Machine-learning estimates, not calculations

[estimated HSE06] ZnSe in F-43m, V_{Zn}-mediated Ge_{Zn} diffusion, zinc-blende, q=-2: migration barrier = 1.65 eV